{"formula": "AlZnGaAu3", "sg": "P-1, no. 2", "xc": "ML-DFT (r2SCAN)", "volume-specific absorption cross-section σ_abs/V of a small sphere in H₂O (400–700 nm) [μm²/μm³]": 11}
{"formula": "SrMg2Ta2O8", "sg": "I4_1/acd, no. 142", "xc": "ML-r²SCAN + spin-orbit coupling", "spin-splitting coefficient αVB [eV Å]": 0.000}